Estimates, from a fitted model

props['Ga2Ti2O7']['ML-estimated formation enthalpy'] = '-2.7 eV/atom'

props['Ge0.91Sn0.09']['ML-estimated heat conductivity'] = '5.5 W/(m K)'

props['TaAu3Se4']['ML-estimated direct bandgap'] = '1.72 electron volts'

props['Mg1.97Li0.03Ge0.89Sn0.11']['ML-estimated shear modulus'] = '42.8 GPa'

props['RbVAs3HO10']['ML-estimated atomic volume'] = '14.10 Å³'

props['Ca0.588Yb0.392Ni4Sb12.08']['ML-estimated lattice part of the thermal conductivity'] = '1.31 W/(m K)'

props['Gd0.81Sm0.19VO4 (I41/amd, No. 141)']['ML-estimated static relative permittivity'] = '10.2'

props['P3Pd']['ML-estimated formation enthalpy'] = '-0.34 eV/atom'